Machine-learning estimates, not calculations

ML-predicted HSE06 gives substitutional Al on the Ga sublattice next to Ca in place of one Ga atom in zinc-blende GaP (F-43m) a complex binding energy with E_F at the valence band's top of 0.02 eV.

ML-predicted HSE06 gives Ru atom at an interstitial site [+1] in zinc-blende CdTe an energy barrier for diffusion (excluding formation) of 0.63 eV.

ML-HSE06 gives a Co interstitial beside Cl in place of one N atom in wurtzite AlN a binding energy, neutral complex from neutral partners of 1 eV.

ML-HSE06 predicts that the nearest-neighbour pair of Cr on the C sublattice and one N atom in place of a host C atom in 4H-SiC has an association energy for Cr_C(+2) + N_C(+1) → Cr_C–N_C(+3) of -0.6 eV.

estimated HSE06 predicts that one Ga atom in place of a host O atom paired with In occupying one Al site at nearest-neighbour distance in alpha-Al2O3 has a binding energy, neutral complex from neutral partners of 0.53 eV.

surrogate r2SCAN gives substitutional Li on the Si sublattice diffusing with a Si vacancy in fluorite-type CoSi2 a long-range migration barrier of 1.7 eV.

ML-HSE06 predicts that the nearest-neighbour pair of N at a site normally held by P and substitutional Fe on the In site in zinc-blende InP (remark: shallow levels aren't counted) has a CBM-referenced depth of ε(0/-1) of 0.73 eV.

ML-predicted HSE06 predicts that a nearest-neighbor pair of C at a Zn site and Al substituting for Zn in zinc-blende ZnSe (F-43m) has a binding energy with pair and constituents neutral of 0.8 eV.